Estimated by a model fitted to DFT

cubic SiC in F-43m, cubic, vanadium hopping between interstitial positions, 3C, singly positive / ML-r2SCAN meta-GGA / migration barrier: 2.76 eV
tetragonal SrTiO3 in I4/mcm, tetragonal, F hopping between interstitial positions, tetragonal, singly negative / estimated HSE06 hybrid DFT / migration barrier: 1.14 eV